ML-r²SCAN predicts that the neutral Mn vacancy in MnMgSbF (space group #187) (Mn-rich) has a formation energy of 0.3 eV.

ML-r²SCAN predicts that the neutral Ni vacancy in SrPr2Y6Si5Ni4 (space group #36) (Ni-rich) has a formation energy of 0.9 eV.

ML-r²SCAN gives the neutral Sm vacancy in MgSmCsSe3 (space group #63) (Sm-rich) a formation energy of 8.6 eV.

ML-r²SCAN gives the neutral Pt vacancy in Pt2Pd2VSc (space group #83) (Pt-rich) a formation energy of 2.5 eV.

ML-r²SCAN predicts that the neutral Pd vacancy in Al3PdSr (space group #107) (Pd-rich) has a formation energy of 2.7 eV.

ML-r²SCAN+rVV10 gives the neutral Se vacancy in Nd2MgSe4 (space group #82) (Se-rich) a formation energy of 4.0 eV.

ML-r²SCAN+rVV10 predicts that the neutral Cu vacancy in GaCd2CuTe4 (space group #121) (Cu-rich) has a formation energy of 0.3 eV.

ML-r²SCAN predicts that the neutral La vacancy in lanthanum orthoarsenate (space group #141) (La-rich) has a formation energy of 16.2 eV.